Estimated by a model fitted to DFT

Calculations on I4/mcm Mo2B(001) on I4/mcm W2B(101) with ML-r2SCAN+rVV10 yield a work per unit area to separate the interface into two free surfaces of 6.08 J/m^2.